Machine-learning estimates:

When melt-quenched amorphous In20Ge35Te18Se27 (at.%) is calculated with ML-r²SCAN (remark: a learned potential made the glass), the static dielectric constant is 28.0.

When Ga on top of N-terminated diamond (100) is calculated with ML-r²SCAN, the interface energy is 2.96 J/m².

When P-site Te (Te_P) in tetragonal ordered InAs0.5P0.5 (space group I-42d, tetragonal) is calculated with ML-DD-RSH-CAM (remark: further charges may be stable), the transition level above valence band (+1/0) is 1.00 eV.

We ran ML-r²SCAN+rVV10 on melt-quenched amorphous ZrO2–TiO2–SiO2 (42 mol% ZrO2, 31 mol% TiO2, 27 mol% SiO2) (remark: a learned potential made the glass) and found that its Young's modulus is 107 GPa.

We ran ML-r²SCAN+rVV10 with HSE06 band edges on cubic Xe (111)/rhombohedral SbI3 (0001) and found that its valence offset (film less substrate) is -1.85 eV.

When amorphous Sn51Ta41As8 oxide is calculated with an ML model of a learned potential, the density is 5.39 g/cm³.

We ran ML-r²SCAN with HSE06 band edges on LaH2 on top of 6H-SiC (0001) (remark: this method failed a lab check) and found that its electron barrier is 0.64 eV.

When monolayer PbI2 on Mo(110) is calculated with ML-r²SCAN+rVV10, the unrelaxed work of separation is 2.13 J/m².

We ran ML-r²SCAN+rVV10 on melt-quenched amorphous (SnO2)0.41(ZnO)0.37(ZrO2)0.22 (remark: a learned potential made the glass) and found that its formation energy is -2.17 eV/atom.

We ran ML-r²SCAN with HSE06 band edges on YB12 on top of AlN (0001) (remark: this method failed a lab check) and found that its electron barrier is 2.93 eV.

When a dilute Hf solute in Si (space group Im-3m) is calculated with ML-r²SCAN, the heat of solution from its element is 0.56 eV.

When cubic AlAs (110) grown on orthorhombic GeF2 (011) is calculated with ML-r²SCAN+rVV10 (remark: this method failed a lab check), the work of separation is 0.72 J/m².

When Hf on W's site in W2O3(VO4)2 (space group Pnma) (in the growth that favours it most) is calculated with ML-r²SCAN with HSE06 band edges (remark: further charges may be stable), the formation energy with Fermi level in mid gap is 2.74 eV.

We ran ML-r²SCAN on a neutral N vacancy (V_N) in tetragonal SrMg2N2 (space group I-4m2, tetragonal) (nitrogen chemical potential at its upper limit) and found that its defect formation energy is 3.64 eV.

We ran ML-r²SCAN on a neutral Pt vacancy (V_Pt) in orthorhombic Pt2AlGe (space group Pmc21, orthorhombic) (platinum chemical potential at its upper limit) and found that its defect formation energy is 1.75 eV.

When a-Al0.7Er0.3O1.09N0.27 on an InAs substrate is calculated with ML-r²SCAN with hybrid band edges (remark: a learned potential made the glass; this method failed a lab check; 4f levels left out), the electron barrier is 3.15 eV.

We ran ML-r²SCAN on the (10-12) surface of Hf2ZrC3 (space group P-3m1) and found that its work function is 4.13 eV.

We ran ML-r²SCAN on the (110) facet of cubic PdInZnAl (space group F-43m, cubic) and found that its adsorption energy of H by r2SCAN is 0.02 eV.

We ran ML-r²SCAN on Pu(SeN3)2 (space group Pa-3) and found that its hole mass is 3.3 m_e.

When melt-quenched amorphous (SiO2)0.81(La2O3)0.19 is calculated with ML-r²SCAN (remark: a learned potential made the glass), the formation energy is -3.19 eV/atom.

We ran ML-r²SCAN on the (11-20) facet of rhombohedral Sr3Sm4O9 (space group R3, rhombohedral) (remark: 4f levels left out) and found that its ionization potential is 3.99 eV.

We ran ML-r²SCAN+U on tetragonal NiPd4O5 (space group P42/m, tetragonal) and found that its shear modulus is 41.3 GPa.

We ran ML-r²SCAN on hexagonal Os11IrSi12 (space group P6/mmm, hexagonal) and found that its bulk modulus is 273 GPa.

When an In0.75Ga0.25As0.6875P0.3125/InAlAs (In fraction 0.6875) heterostructure, (001) orientation, at the in-plane lattice constant of InP is calculated with ML-HSE06 with spin–orbit coupling (remark: this method failed a lab check), the electron barrier from the first layer into the second is 0.24 eV.